MnTa2F12 (R-3) | ML-r²SCAN | ΔH<sub>f</sub> -3.4 eV atom⁻¹
AlSb(110)/La<sub>2</sub>TiO<sub>5</sub>(001) heterojunction, fit 2 | ML-r²SCAN+rVV10 with HSE06 band edges | ΔE<sub>v</sub> (film relative to the substrate) 3.2 eV
Fe<sub>2</sub>MnGe<sub>3</sub> (Pm) | ML-r²SCAN | plasma energy ħω_p 2.8 eV
Ni<sub>6</sub>TiZr<sub>2</sub> (R3m) | ML-r²SCAN | plasma energy ħω_p 2.6 eV
Sn<sub>3</sub>MnHg<sub>4</sub>Ag<sub>8</sub>Se<sub>12</sub>S<sub>4</sub> (Cm) | ML-r²SCAN+rVV10 | ΔH<sub>f</sub> -0.2 eV atom⁻¹
Hg<sub>2</sub>Mn<sub>2</sub>GeO<sub>5</sub> (P-4) | ML-r²SCAN+rVV10 | ΔH<sub>f</sub> -1.4 eV atom⁻¹
Cd5TeS4 (R3m), at 300 K | ML-r²SCAN+rVV10 | isotopically pure lattice thermal conductivity 4 W m-1 K-1
amorphous Hf0.9Cd0.1O1.9 on 4H-SiC | ML-r²SCAN with hybrid band edges (remark: a learned potential made the glass; this method failed a lab check) | conduction band offset (barrier for electrons) 0.6 eV
In<sub>2</sub>HgTe<sub>4</sub> (P-42m) | ML-HSE | estimated bandgap 1.1 eV
cesium strontium fluoride (CsSrF<sub>3</sub>) (P1) | ML-r²SCAN | effective mass of holes 11 m0
Ca2NF (Fd-3m), Mn on Ca's site, in the growth that favours it most | ML-r²SCAN with HSE06 band edges (remark: further charges may be stable) | defect formation energy at mid-gap 0.3 eV
InP/In<sub>0.125</sub>Al<sub>0.875</sub>As interface on a (110) In<sub>0.5</sub>Ga<sub>0.5</sub>As substrate | ML-HSE06 + SOC (remark: this method failed a lab check) | ΔE<sub>v</sub> (first layer relative to the second layer) -0.1 eV